Estimates, from a fitted model

For each compound: ML-estimated hardness [HV]; ML-estimated Debye temperature θ_D [kelvin]; ML-estimated fusion temperature [kelvins]; ML-estimated incompressibility [GPa]; ML-estimated volume per atom [Å³]
Cs2 Eu1 Se5 Si1 | 170 141 1100 21.6 33
Cs2 Mg7 | 130 205 750 16.5 35
Ta0.98Nb0.02Ni | 763 293 1800 210 14.3
Cu1 Li1 | 80 283 750 46.6 13.3
C3 Fe2 | 1800 704 1600 235 8.4
NdAl0.9207N0.0093Ge0.98 [#109] | 400 400 1700 84 22
Sc0.7Ce0.3 | 90 224 1300 41.3 28
Nb0.5V0.5C0.93 | 3000 834 3100 289 10.2
Lu0.07Sc0.93MnSi | 800 464 1700 114 16.3
Gd3 Ni4 Sn6 | 390 260 1400 93 20
Al12 Dy5 Mg5 Si6 Ti4 | 646 471 1500 90 18.4
Ba2 Ce1 Ir1 O6 | 800 323 2100 147 15.0
ErVN4 | 1400 534 1800 189 10.7
Ta0.95Re0.05 | 260 268 3000 210 17.9
Ge2 Mg1 Pr1 | 410 322 1400 69 22
Rh3 Si1 Y1 | 637 364 1900 172 15.7
Cd1 Cu3 | 250 274 1200 116 13.7
Sn1 Sr2 Te5 | 150 167 1100 28.2 34
P0.2V0.8B | 2400 951 2800 249 9.2
HfAl0.048B0.912 | 2300 467 2600 195 13.3
Al1 B1 Nb1 [#63] | 1200 651 2300 195 12.5
Fe2 La1 S1 | 490 291 1700 93 18.0
Ta0.06Nb2.94Si | 1000 338 2300 178 16.8
B4 Eu1 | 2000 614 2500 142 10.9